{"compound": "Li2GaAl2", "space_group": "I4/mmm", "system": "(110) surface plane", "method": "an ML model of the study of adsorption in HSE06 (starting from r2SCAN's structures)", "adsorption energy of F by HSE06 [eV]": -1.76}
{"compound": "Mn3Ni2Hf", "space_group": "P-3m1", "system": "(10-12) surface plane", "method": "ML-r2SCAN", "work function [eV]": 4.11}
{"compound": "Ia-3 Tm2O3(110) on R3m InGaZnO4(11-20)", "method": "ML-r2SCAN+rVV10 with HSE06 band edges", "remark": "4f levels left out", "valence offset (film less substrate) [eV]": -0.20}
{"compound": "ScLu3O4(OH)3·H2O", "space_group": "P21/c", "method": "ML-r2SCAN", "hole mass [m_e]": 4.8}
{"compound": "GdAu", "space_group": "Pm-3m", "system": "(211) surface plane", "method": "ML-r2SCAN", "work function [eV]": 3.08}
{"compound": "Ag2HfS2", "space_group": "P-3", "system": "Hf migration by the interstitial mechanism, path: the easiest", "method": "ML-r2SCAN on a learned potential's paths", "migration barrier [eV]": 1.40}
{"compound": "Y5In9B2", "space_group": "R-3m", "system": "boron–yttrium anti-site defect pair, charge: 0", "method": "ML-r2SCAN", "energy to exchange two nearby atoms [eV]": 4.26}
{"compound": "Hf2Sc3Au3Se3O7", "space_group": "Imm2", "method": "ML-r2SCAN", "mean electron effective mass [m_e]": 0.45}
{"compound": "Cu2HfO3", "space_group": "P-62m", "system": "(10-10) surface plane", "method": "ML-r2SCAN", "adsorption energy of H2O by r2SCAN [eV]": -1.01}
{"compound": "KCeS2", "space_group": "P42/mcm", "method": "ML-r2SCAN", "shear modulus [GPa]": 25.2}
{"compound": "Ni4H8N10O2", "space_group": "P-1", "method": "ML-HSE06", "predicted band gap [eV]": 2.37}
{"compound": "film of Ba(110) on LaScO3(001)", "method": "ML-r2SCAN+rVV10 with HSE06 band edges", "electron barrier [eV]": 1.33}